Surrogate-model predictions

Calculations on cubic Pd(110) deposited on trigonal PdTe<sub>2</sub>(0001) with estimated r2SCAN+rVV10 yield an ideal work of separation of 2.5 J m⁻².
Calculations on tetragonal TiAl<sub>3</sub>(112) deposited on orthorhombic Ta<sub>3</sub>I<sub>7</sub>(001) with estimated r2SCAN+rVV10 (remark: this method failed a lab check: work of separation) yield an ideal work of separation of 0.5 J m⁻².
Calculations on orthorhombic TiB(001) deposited on hexagonal Ti<sub>5</sub>Si<sub>3</sub>(10-10) with estimated r2SCAN+rVV10 yield an ideal work of separation of 4.7 J m⁻².
With estimated r2SCAN+rVV10, we obtain for orthorhombic TaNi<sub>3</sub>(001) deposited on cubic Co<sub>2</sub>MnAl(100) an ideal work of separation of 4.5 J m⁻².
With estimated r2SCAN+rVV10, we obtain for orthorhombic Cr<sub>3</sub>C<sub>2</sub>(001) deposited on tetragonal CdZnTe<sub>2</sub>(001) [zincblende (100)] (remark: this method failed a lab check: work of separation) an ideal work of separation of 1.7 J m⁻².
With estimated r2SCAN+rVV10, we obtain for tetragonal TaRu(111) deposited on tetragonal Ba<sub>2</sub>Nb<sub>5</sub>O<sub>9</sub>(001) an ideal work of separation of 2.8 J m⁻².
With estimated r2SCAN+rVV10, we obtain for the In(101)–N-ended Ti<sub>3</sub>AlN(111) interface (remark: this method has passed no lab check, and failed one on pairs that react) an ideal work of separation of 1.5 J m⁻².
With estimated r2SCAN+rVV10, we obtain for orthorhombic PtSi(101) deposited on tetragonal MnAl(001) an ideal work of separation of 3.4 J m⁻².
Calculations on cubic ThP(100) deposited on cubic Ag(111) with estimated r2SCAN+rVV10 yield an ideal work of separation of 1.6 J m⁻².
Calculations on cubic ZnFe<sub>2</sub>O<sub>4</sub>(100) deposited on tetragonal BaCu<sub>2</sub>O<sub>2</sub>(001) with estimated r2SCAN+rVV10 yield an ideal work of separation of 2 J m⁻².
Calculations on Pm-3m Ba3SnO(100) on P43212 Cu2S(101) with estimated r2SCAN+rVV10 (remark: this method failed a lab check: work of separation) yield an ideal work of separation of 1.8 J m⁻².
Calculations on cubic Ta(110) deposited on hexagonal YSF(0001) with estimated r2SCAN+rVV10 (remark: this method failed a lab check: work of separation) yield an ideal work of separation of 1.1 J m⁻².
With estimated r2SCAN+rVV10, we obtain for cubic TaN(100) deposited on cubic V<sub>3</sub>Sb(100) an ideal work of separation of 3.1 J m⁻².
With estimated r2SCAN+rVV10, we obtain for trigonal SrMg<sub>2</sub>As<sub>2</sub>(0001) deposited on rhombohedral KTbS<sub>2</sub>(10-11) an ideal work of separation of 0.6 J m⁻².
Calculations on the Co(0001)–Mo<sub>2</sub>N(101) interface with estimated r2SCAN+rVV10 (remark: this method has passed no lab check, and failed one on pairs that react) yield an ideal work of separation of 3.6 J m⁻².
Calculations on tetragonal Ca<sub>4</sub>Sb<sub>2</sub>O(001) deposited on tetragonal WO<sub>3</sub>(001) with estimated r2SCAN+rVV10 yield an ideal work of separation of 0.6 J m⁻².